* B2As3S2 (#143): ML-r²SCAN+rVV10 electron band mass 0.47 m_0
* C5H7N11O6 (#2): ML-r²SCAN+rVV10 electron band mass 14.0 m_0
* Fr2TiB4O9 (#5): ML-r²SCAN electron band mass 7.2 m_0
* Ba2AgO3Cl (#71): ML-r²SCAN electron band mass 0.85 m_0